Estimates, from a fitted model

For each compound: ML-estimated lattice constant a [nm]; ML-estimated volume modulus [GPa]; ML-estimated formation enthalpy [eV/atom]; ML-estimated coefficient of thermal conductivity [W/(m K)]
F₆Mg₄O (P4₂/nmc): 0.6177, 105, -3.73, 8.0
GdIr (Pm3̄m): 0.3534, 117, -0.70, 20.1
RbTi3Br3Cl4 (P31c): 0.758, 17.0, -1.76, 1.02
KCo2O2 (I4/mmm): 0.3691, 60, -1.27, 4.70
Nb₂Ge₀.₄As₀.₆C (P6₃/mmc): 0.3275, 209, -0.71, 23.3
Br₆Li₈N₂Os (Fm3̄m): 0.903, 26.6, -1.22, 1.53
Al₂DyNi₅ (I4/mmm): 0.4361, 141, -0.55, 27.0
Co₁₇Eu₂ (P6₃/mmc): 0.842, 134, -0.04, 20.9
CDyRh₃ (Pm3̄m): 0.4067, 201, -0.56, 6.1
Fe₀.₃₉Ni₂.₆₁P (I4̄): 0.810, 195, -0.46, 6.7
Al₀.₇₃Cr₁.₂₇O₃ (R3̄c): 0.5251, 222, -2.77, 8.9
Hf₃.₇Pr₀.₃TaC₄.₇ (Fm3̄m): 0.5299, 242, -0.97, 21.6
Cr₃InN (Pm3̄m): 0.3833, 181, -0.22, 8.9
Cl₃CsZn (P6₃/mmc): 0.778, 13.7, -1.88, 0.60
Ti₂Y (Fd3̄m): 0.706, 74, -0.02, 10.9
Ba₂In₃LaO₈ (P4/mmm): 0.4230, 117, -2.57, 2.13